Estimates for ideal, clean interfaces

compound & method & remark & result \\
\hline
Fm-3m Ag(100) on Fm-3m ScB12(110) & ML-r2SCAN+rVV10 & - & work of separation per unit area 2.27 J/m² \\
hexagonal Ti$_{2}$InN(0001)/tetragonal NbTe$_{4}$(111) interface & ML-r2SCAN+rVV10 & - & work of separation per unit area 2.88 J/m² \\
fcc Au(100)/orthorhombic Al$_{4}$CO$_{4}$(010) interface & ML-r2SCAN+rVV10 & this method failed a lab check: work of separation & work of separation per unit area 1.09 J/m² \\
rhombohedral InGaZnO$_{4}$(11$\bar{2}$0)/cubic PbS(111) interface & ML-r2SCAN+rVV10 & - & work of separation per unit area 0.53 J/m² \\
TiSi$_{2}$(010) (Fddd)/trigonal CaMg$_{2}$Bi$_{2}$(10$\bar{1}$1) interface & ML-r2SCAN+rVV10 & this method failed a lab check: work of separation & work of separation per unit area 1.11 J/m² \\
tetragonal Cu₂ZnGeS₄(001) with a cubic Cs₂PbCl₆(100) overlayer & ML-r2SCAN+rVV10 & - & work of separation per unit area 0.28 J/m² \\
tetragonal SrGa$_{4}$(112)/tetragonal TiAl(001) interface & ML-r2SCAN+rVV10 & - & work of separation per unit area 3.21 J/m² \\
Pm-3m Ti3AlN(110) on Cmcm Sr2Ta2O7(010) & ML-r2SCAN+rVV10 & this method failed a lab check: work of separation & work of separation per unit area 2.85 J/m² \\
Fm-3m ThGe(100) on Fm-3m InTe(100) & ML-r2SCAN+rVV10 & - & work of separation per unit area 1.23 J/m² \\
Fm-3m LaTe(100) on Fm-3m Al(110) & ML-r2SCAN+rVV10 & - & work of separation per unit area 1.08 J/m² \\
hexagonal Ti$_{2}$InN(0001)/wurtz-stannite Cu$_{2}$HgSiS$_{4}$(010) interface & ML-r2SCAN+rVV10 & this method failed a lab check: work of separation & work of separation per unit area 3.18 J/m² \\
tetragonal TiAl$_{3}$(001)/delafossite CuCrO$_{2}$(1$\bar{1}$02) interface & ML-r2SCAN+rVV10 & this method failed a lab check: work of separation & work of separation per unit area 1.96 J/m² \\
orthorhombic SnS(100)/paraelectric BaAl$_{2}$O$_{4}$(0001) interface & ML-r2SCAN+rVV10 & - & work of separation per unit area 0.62 J/m² \\
1:2 ordered perovskite Ba$_{3}$MgNb$_{2}$O$_{9}$(11$\bar{2}$0)/orthorhombic Al$_{2}$TiO$_{5}$(010) interface & ML-r2SCAN+rVV10 & - & work of separation per unit area 1.85 J/m² \\
cubic RuAl(110)/hexagonal Pd$_{2}$Ge(10$\bar{1}$0) interface & ML-r2SCAN+rVV10 & - & work of separation per unit area 3.59 J/m² \\
Cmcm Pd3S(001) on P-3m1 Ta2C(0001) & ML-r2SCAN+rVV10 & - & work of separation per unit area 4.13 J/m² \\
antiperovskite Sr$_{3}$BiN(100)/rhombohedral MgTiO$_{3}$(01$\bar{1}$2) interface & ML-r2SCAN+rVV10 & - & work of separation per unit area 1.89 J/m² \\
tetragonal HfO$_{2}$(100)/cubic Rb$_{2}$TeCl$_{6}$(100) interface & ML-r2SCAN+rVV10 & - & work of separation per unit area 0.31 J/m² \\
orthorhombic GeSe(001)/cubic KCl(110) interface & ML-r2SCAN+rVV10 & - & work of separation per unit area 0.2 J/m² \\
bcc V(110)/rock-salt NaI(100) interface & ML-r2SCAN+rVV10 & this method failed a lab check: work of separation & work of separation per unit area 0.56 J/m² \\
Fm-3m Pt(100) on P63/mmc Sr(0001) & ML-r2SCAN+rVV10 & - & work of separation per unit area 3.45 J/m² \\
Cmcm TaB(111) on Pnma YCrO3(001) & ML-r2SCAN+rVV10 & this method failed a lab check: work of separation & work of separation per unit area 2.69 J/m² \\
Pm-3m VTc(110) on Cmcm Zr3AlN(001) & ML-r2SCAN+rVV10 & - & work of separation per unit area 4.1 J/m² \\
Cu(111)/C49-type TiSi$_{2}$(111) stack & ML-r2SCAN+rVV10 & this method has passed no lab check, and failed one on pairs that react & interface separation energy 2.9 J/m² \\